Please note that all values here are machine-learned estimates of the indicated method's results, not actual calculations or measurements. Some random noise has been added.

Here the total binding energy for a vacancy whose nearest neighbours include one Te and two Be in diamond cubic Si (Fd-3m) (remark: all defects neutral) is given by surrogate HSE06 as 6.2 eV.
Result for the Al$_3$Sc (111)/PtCoO$_2$ (01$\bar{1}$2) (delafossite type) boundary decorated with carbon at a dose of 7.4e14 cm^-2 (remark: not checked against measurements), surrogate r²SCAN level, impurity-modified work of separation: about 1.2 J/m2.
Turning to the cobalt-indium pair (Co_Si–In_Ge) in zinc-blende SiGe (an ordered alloy), the surrogate HSE06 binding energy (positive if they attract) (between neutral defects) amounts to 0.6 eV.
When W on Ge's site next to interstitial Al in diamond-cubic Ge (Fd-3m) is treated with surrogate HSE06, the binding energy for neutral pair from neutral constituents (energy cost of separating the pair) is 2.3 eV.
Checked the surrogate HSE06 binding energy E_b (neutral defects, positive if bound) for a substitutional sulfur atom next to a substitutional lanthanum atom (S_Si–La_Si) in diamond cubic silicon (Fd-3m) and got 2.7 eV.
In the surrogate r²SCAN description of the a-In$_{0.8}$Nb$_{0.2}$O$_{1.7}$/Si (001) heterointerface hosting one aluminum atom in an interstitial position (remark: an idealized interface; a learned potential made the glass), the interface segregation energy is -3.5 eV.
For a system consisting of Ir on Ge (001) with phosphorus on a host lattice site at the interface (remark: an idealized interface), the surrogate r²SCAN dopant segregation energy is -1.2 eV.
[surrogate HSE06] The pairing energy (neutral pair from neutral constituents, positive = bound) for a nearest-neighbor Va_Al–Ni_La pair in rhombohedral lanthanum aluminium oxide (No. 167) is -0.3 eV.
The entry for the Ru–Co complex (Ru$_\text{i}$–Co$_\text{i}$) in zincblende GaSb (F$\bar{4}$3m, cubic) records the surrogate HSE06 pair binding energy (neutral pair from neutral constituents, > 0 is attractive) as 1.2 eV.
Modelling the (As_O + Cᵢ) complex in rutile SnO₂ (P4₂/mnm) with surrogate HSE06, one finds that the binding energy (energy released on pairing) for neutral defects is about 1.37 eV.
